Estimates, from a fitted model

For each compound: ML-estimated heat conductivity [W/(cm K)]; ML-estimated heat of formation [eV/atom]; ML-estimated bulk modulus [GPa]; ML-estimated modulus of rigidity [GPa]
CsCoH7C5O10: 0.0146 -1.06 18 10.2
CeBiSe2O (P4/nmm, no. 129): 0.0084 -1.80 72 28.8
Li12CuW3Cl2O23: 0.0184 -1.93 59 29.8
Al0.7B0.3N: 0.199 -1.46 230 147
CaCS3: 0.0162 -0.98 37 16.3
MgFeO2: 0.080 -2.29 150 78
MnSbSe: 0.0246 -0.47 39 24.6
CuCr1.39Sn0.61S4: 0.0138 -0.71 80 36.2
Cu3HfS3: 0.0115 -0.87 78 33.0
Ca9Mg2Si4O7: 0.0337 -2.18 75 49.0
NbNiSn: 0.067 -0.29 150 64
Li0.5Sn0.01Ge0.99Pb1.75S4: 0.0067 -0.60 34 16.9
Sc3Ga5O12: 0.081 -2.90 190 92
NaGaS2: 0.0350 -1.18 36 14.7
iodine trifluoride: 0.0114 -1.33 13 8.9
Cs3Bi2Br6Cl3: 0.00220 -1.45 13 7.3